Estimated by a model fitted to DFT

- theta-Al2O3 (space group C2/m), N on O's site next to Na on Al's site: ML-estimated DFT-HSE06 (remark: shallow levels aren't counted) charge-state transition level (-2/-3) referenced to the VBM 4.35 eV
- bixbyite In2O3 (space group Ia-3), As on O's site next to interstitial F: surrogate DFT-HSE06 association energy for As_O[-1] + F_i[-1] ⇌ (As_O-F_i)[-2] (energy cost of separating the pair) -0.04 eV
- zinc-blende BAs (space group F-43m), Ta_i migration, +3 charge state: surrogate DFT-r2SCAN migration barrier 2.34 eV
- zircon-type HfSiO4, substitutional In impurity at the Hf site neighboring a substitutional Ti impurity at the Hf site: ML-estimated DFT-HSE06 (remark: shallow levels aren't counted) donor ionization energy (+1/0) 7.1 eV
- B4 ZnO, substitutional C impurity at the Zn site neighboring a substitutional In impurity at the Zn site: estimated DFT-HSE06 (remark: shallow levels aren't counted) charge-state transition level (+3/+1) under the CBM 0.79 eV
- rhombohedral LaAlO3 (space group R-3c), substitutional Ag impurity at the Al site neighboring a substitutional Sb impurity at the Al site: ML-estimated DFT-HSE06 association energy for Ag_Al[0] + Sb_Al[+2] ⇌ (Ag_Al-Sb_Al)[+2] (energy cost of separating the pair) 0.21 eV
- α-quartz SiO2 (space group P3221), B on Si's site next to interstitial C: estimated DFT-HSE06 association energy for Fermi energy at the valence band edge (energy cost of separating the pair) 2.77 eV
- 3C-SiC (space group F-43m), Fe_i migration, +1 charge state: ML-estimated DFT-r2SCAN migration barrier 2.43 eV
- monoclinic HfO2, substitutional Cu impurity at the Hf site neighboring a substitutional Si impurity at the Hf site: ML-estimated DFT-HSE06 association energy for Cu_Hf[-3] + Si_Hf[-1] ⇌ (Cu_Hf-Si_Hf)[-4] (energy cost of separating the pair) 0.35 eV
- MgO (space group Fm-3m), P on Mg's site next to Zn on Mg's site: ML-DFT-HSE06 (remark: shallow levels aren't counted) charge-state transition level (-2/-3) referenced to the VBM 6.49 eV
- beta-Si3N4, substitutional B impurity at the Si site neighboring a Li interstitial defect: ML-predicted DFT-HSE06 (remark: shallow levels aren't counted) charge-state transition level (0/-2) under the CBM 0.42 eV
- wurtzite AlN (space group P63mc), As on N's site next to Ca on Al's site: ML-estimated DFT-HSE06 (remark: shallow levels aren't counted) charge-state transition level (+4/+3) referenced to the VBM 0.5 eV
- beta-Ga2O3 (space group C2/m), Fe on Ga's site next to Nb on Ga's site: ML-estimated DFT-HSE06 (remark: shallow levels aren't counted) charge-state transition level (+1/0) referenced to the VBM 3.47 eV
- diamond cubic Si (space group Fd-3m), substitutional Pd atom neighboring a substitutional Sn atom: estimated DFT-HSE06 association energy for Pd_Si[+1] + Sn_Si[0] ⇌ (Pd_Si-Sn_Si)[+1] (energy cost of separating the pair) 0.24 eV
- hexagonal La2O3 (space group P-3m1), substitutional Be impurity at the La site neighboring a substitutional In impurity at the La site: ML-predicted DFT-HSE06 (remark: shallow levels aren't counted) charge-state transition level (-3/-4) referenced to the VBM 5.23 eV
- rutile GeO2 (space group P42/mnm), Cr_i migration, +1 charge state: ML-predicted DFT-r2SCAN migration barrier 0.47 eV
- 2H-WS2, substitutional P impurity at the S site neighboring a substitutional Si impurity at the S site: ML-estimated DFT-HSE06 association energy for P_S[-1] + Si_S[0] ⇌ (P_S-Si_S)[-1] (energy cost of separating the pair) 0.46 eV
- alpha-BeO, substitutional N impurity at the O site neighboring a substitutional Sr impurity at the Be site: ML-predicted DFT-HSE06 association energy for N_O[-1] + Sr_Be[-2] ⇌ (N_O-Sr_Be)[-3] (energy cost of separating the pair) -0.72 eV
- zinc-blende GaAs (space group F-43m), substitutional Hf impurity at the Ga site neighboring a Ga-site vacancy: ML-estimated DFT-HSE06 (remark: shallow levels aren't counted) charge-state transition level (0/-1) under the CBM 1.14 eV
- zinc-blende SiGe (space group F-43m), As on Si's site next to N on Si's site, an ordered alloy: ML-estimated DFT-HSE06 (remark: shallow levels aren't counted) charge-state transition level (+2/+1) referenced to the VBM 0.06 eV
- monoclinic ZrO2, substitutional Ba impurity at the Zr site neighboring a substitutional In impurity at the Zr site: ML-DFT-HSE06 association energy for Ba_Zr[-2] + In_Zr[-1] ⇌ (Ba_Zr-In_Zr)[-3] (energy cost of separating the pair) -0.1 eV
- cubic ZnTe, substitutional O impurity at the Te site neighboring a Cu interstitial defect: estimated DFT-HSE06 association energy for neutral defects (energy cost of separating the pair) 0.36 eV
- bixbyite Sc2O3, substitutional Zn impurity at the Sc site neighboring a Li interstitial defect: ML-estimated DFT-HSE06 (remark: shallow levels aren't counted) charge-state transition level (+1/0) referenced to the VBM 0.77 eV
- diamond-cubic Ge (space group Fd-3m), substitutional As atom neighboring a substitutional I atom: surrogate DFT-HSE06 (remark: shallow levels aren't counted) charge-state transition level (+2/+1) referenced to the VBM 0.52 eV